These calculated values have been blurred a little, so none is exact.

With the approximate DFT-r2SCAN functional, the upper bound on the migration barrier (within the (2 0 -1) plane) for interstitial N diffusion in β-Ga$_{2}$O$_{3}$ (triply positive) works out to about 1.45 eV.
The approximate DFT-HSE06 data give the segregation energy (from the interior of GaAs) for interfacial Si occupying Al or Ga lattice sites in the Al$_{0.25}$Ga$_{0.75}$As/GaAs(001) heterostructure (1.56×10¹⁴/cm²) as about 0.02 eV.
Approximate DFT-HSE06 | magnesium replacing germanium or silicon at the interface of Si$_{0.5}$Ge$_{0.5}$ grown on (001)-oriented germanium (1.55×10¹⁴/cm²) (remark: the alloy is an ordered stand-in) | partition energy (inside Si0.5Ge0.5 less inside Ge) | 0.36 eV
[approximate DFT-r2SCAN] The free energy of segregation to grain boundaries for the Pd host with Al solute at T = 800 K is -0.16 eV.
Checked the approximate r2SCAN+rVV10 unrelaxed work of separation for SnS$_{2}$ monolayer supported on Al(111) (remark: the sheet didn't stay whole) and got about 6.5 J/m².
Using approximate DFT-r2SCAN, we find that the segregation energy (from the interior of In0.5Al0.5P) for Sn_Al, Sn_Ga or Sn_In at the In$_{0.5}$Al$_{0.5}$P/In$_{0.5}$Ga$_{0.5}$P(001) interface (1.55×10¹⁴/cm²) is about 0.03 eV.
